Estimates for ideal, clean interfaces

1. Ta$_2$N(0001) on top of LaCd(111): estimated r2SCAN+rVV10 work of separation 2.81 J/m²
2. KBr(110) on top of HfSe$_2$(0001): estimated r2SCAN+rVV10 work of separation 0.21 J/m²
3. Fm-3m Co(110) on Fm-3m ZrN(100): estimated r2SCAN+rVV10 work of separation 2.68 J/m²
4. interface between La(111) and antifluorite-structured Li$_2$O(110): estimated r2SCAN+rVV10 (remark: this method failed a lab check: a work of adhesion's change between two substrates) work of separation 1.08 J/m²
5. I4/mcm Fe2B(001) on Fm-3m LaTe(100): estimated r2SCAN+rVV10 work of separation 1.99 J/m²
6. Fm-3m Cs2PtCl6(111) on Pmn21 Cu2MgSiS4(010): estimated r2SCAN+rVV10 work of separation 0.27 J/m²
7. R-3 NaBiO3(0001) on I41/amd SrCu2O2(100): estimated r2SCAN+rVV10 work of separation 1.15 J/m²
8. TaO$_2$(100) on top of RuGa$_2$(111): estimated r2SCAN+rVV10 (remark: this method failed a lab check: work of separation) work of separation 1.68 J/m²
9. Fe$_2$O$_3$(01-12) on top of MgTiO$_3$(01-12): estimated r2SCAN+rVV10 work of separation 2.93 J/m²
10. BiOBr(001) on top of PbClF(001): estimated r2SCAN+rVV10 work of separation 0.41 J/m²
11. P63/mmc Ru(10-11) on I-42d CuGaSe2(103): estimated r2SCAN+rVV10 (remark: this method failed a lab check: work of separation) work of separation 3.06 J/m²
12. Mg(0001) on top of cubic CuI(100): estimated r2SCAN+rVV10 (remark: this method failed a lab check: work of separation) work of separation 0.51 J/m²